Estimates for ideal, clean interfaces

ML-r²SCAN+rVV10 predicts that hexagonal NiSb(10$\bar{1}$0)/orthorhombic MgTi$_2$O$_5$(110) (remark: this method failed a lab check: work of separation) has a work of separation W$_{sep}$ of 0.35 J m-2.

ML-r²SCAN+rVV10 gives palmierite-type Ba$_3$V$_2$O$_8$(0001)/hexagonal Si$_3$N$_4$(10$\bar{1}$0) a work of separation W$_{sep}$ of 1.83 J m-2.